A machine-learned model estimated all of the following values to approximate the stated functional; they are not calculations or measurements. Some random noise has been added.

The estimated HSE06 result for the full dissociation energy (cost of separating the cluster into a vacancy and individual dopants, all neutral) of a complex of one vacancy and one Ga and one Mg on adjoining lattice sites in Ge is about 2.7 eV.
Going by estimated HSE06, the pairing energy (isolated neutral defects minus neutral pair, positive if bound) for α-quartz SiO2 with Se substituting for O sitting right next to an empty Si lattice site should be 5.23 eV.
According to estimated HSE06, the neutral-state binding energy for germanium with Ca at a site normally held by Ge sitting right next to Ca at a site normally held by Ge equals about 2.5 eV.
The estimated HSE06 prediction for the neutral-state binding energy of a defect pair in SiGe with a single Co atom replacing Si next to the Ru_i defect is 1.34 eV.
We consider a single As4V defect in silicon after capturing a single C interstitial (remark: all defects neutral), for which the estimated HSE06 interstitial trapping energy is -0.05 eV.
If estimated HSE06 is used for one Sc atom in an interstitial position next to one S atom in place of a host Si atom in SiGe, ordered as zinc blende (the real alloy is random), the resulting association energy (energy released on pairing, with all species neutral) is about 2.00 eV.
Turning to Lu (hcp) on Si(001) with Se on a host lattice site at the interface (remark: an idealized interface), the estimated r2SCAN interface segregation energy (referenced to the dopant inside the semiconductor, negative if the best interface site attracts it) amounts to -3.6 eV.
For the binding energy for hexagonal La2O3 with F at an interstitial site sitting right next to a single Cu interstitial (remark: all defects neutral), the estimated HSE06 value is 3.5 eV.
The predicted interstitial detachment energy (cost of moving the added interstitial far from the cluster, all species neutral) for a vacant site bordered by one Zn in substitutional positions in germanium with one Ag atom in an interstitial position attached, using estimated HSE06, is about 3.38 eV.
The table lists the estimated HSE06 vacancy-dopant cluster binding energy (amount by which the neutral cluster lies below all its isolated neutral parts) for the vacancy-centred Si3SV cluster in Ge as about 2.0 eV.
The entry for Li at an interstitial site at the interface between MoSi2 and Ge(110) (remark: an idealized interface) records the estimated r2SCAN interfacial segregation energy as -0.7 eV.
Here the pair binding strength (energy by which the neutral pair lies below its separate neutral constituents) for a complex of In on the Ge sublattice and Re on the Si sublattice at nearest-neighbour separation in SiGe, ordered as zinc blende (the real alloy is random) is given by estimated HSE06 as about 0.3 eV.
Question: For a substitutional As atom in the interfacial region of V5Si3/Ge(001) (remark: an idealized interface), what is the segregation energy (energy change on moving the dopant from inside the semiconductor to its most stable interface site) in estimated r2SCAN? Answer: about -1.4 eV.
Q: What is the estimated r2SCAN bulk-to-interface segregation energy for W at an interstitial site at the interface of Pd on Si(110) (remark: an idealized interface)? A: about -2.2 eV.
Q: What is the estimated r2SCAN segregation energy (dopant energy at the best interface site minus that inside the semiconductor) for the Ta2C/Ge(111) interface with interstitial Cl (remark: an idealized interface)? A: -2.4 eV.
For the pair binding energy (energy of the isolated neutral defects minus that of the neutral pair) for hexagonal La2O3 with a single C interstitial sitting right next to an interstitial Mn atom, the estimated HSE06 value is 5.09 eV.
With exchange and correlation described by estimated r2SCAN, the bulk-to-interface transfer energy (dopant energy at the best interface site minus that in the semiconductor) for the Ge_Si substitutional defect placed at the Re-on-Si(111) interface (remark: an idealized interface) is 0.0 eV.
